Estimates, from a fitted model

For each compound: ML-estimated mean atomic volume [Å^3]; ML-estimated formation enthalpy [eV/atom]; ML-estimated thermal conductivity λ [W/m·K]; ML-estimated Youngs modulus [GPa]; ML-estimated modulus of rigidity [gigapascals]
Ba3O2F2: 20.9, -3.44, 1.60, 73, 27.1
Tl6NiSn6P2S19: 25.8, -0.47, 0.55, 29.7, 11.7
Cs20Ge3Sn8O12 (Cc, #9): 32.5, -1.22, 0.53, 23.5, 9.0
Nd2.98Tb0.02SiS6Cl: 22.9, -2.00, 0.95, 75, 29.2
calcium metaplumbate (CaPbO3): 13.69, -1.99, 2.77, 144, 58
Ni2HgS4: 17.39, -0.38, 2.59, 80, 30.5
TiH8Cs2F5: 14.05, -1.56, 1.06, 18.3, 7.2
RbV3SO11: 13.90, -2.17, 1.72, 62, 24.3
SrCa5Sb3P: 31.1, -1.18, 1.52, 58, 23.6
Ca2Gd2FeMoO9: 12.72, -2.97, 1.49, 141, 55
Te12Mo4I (C2/c, #15): 29.6, -0.20, 1.48, 41.2, 16.2
BaH5C5ClCsF4: 14.65, -1.20, 1.06, 15.7, 6.1
SbAsSe3: 25.9, -0.19, 0.78, 36.0, 14.7
NaAg3C2O7F3: 13.68, -1.05, 1.40, 35.3, 13.8
Zn0.09Mn1.91MoO4: 11.73, -2.05, 3.92, 121, 46.6
GdNi6Sb6: 18.06, -0.44, 16.3, 137, 53
Sr7V4O12: 13.51, -2.90, 4.33, 187, 76
YbZn6: 17.01, -0.28, 31.6, 119, 46.6
RbGe5H9Rh2O12: 12.56, -1.33, 1.79, 49.0, 19.4
As2Hf3O11: 12.74, -2.88, 7.7, 191, 75
CaMgF4: 12.44, -4.07, 5.00, 90, 35.6
PrMg0.04In0.96Ag2: 22.2, -0.42, 19.0, 65, 23.8
Cd0.95Mn0.05Bi2O4: 16.68, -1.26, 1.56, 62, 23.9
CuGe2F6: 14.57, -2.12, 1.53, 34.8, 14.0
HfH5BrO (C2/m): 12.53, -0.95, 1.76, 37.4, 14.9
K2.94Cs0.06H3Pd: 22.3, -0.31, 1.85, 22.5, 8.9
PrBMoO6: 12.53, -2.77, 3.05, 111, 42.4
KTm3Ag3ClO9: 14.73, -2.15, 1.17, 84, 32.1
C5H4OMo2Br2 (C2/c, #15): 14.52, -0.25, 2.57, 23.0, 9.2
Cu3As4H8N2O12F4: 10.75, -1.11, 1.43, 41.3, 15.8
GdNi4.7Pt0.3: 13.88, -0.32, 29.2, 189, 73
NaC6OF5: 12.34, -1.08, 1.71, 17.4, 6.8